Surrogate-model predictions

Calculations on Bi (011̄2)/BaSrTi₂O₆ (100) [perovskite (110)] with ML-r2SCAN+rVV10 (remark: this method failed a lab check: work of separation) yield an interface separation energy of 0.52 J/m^2.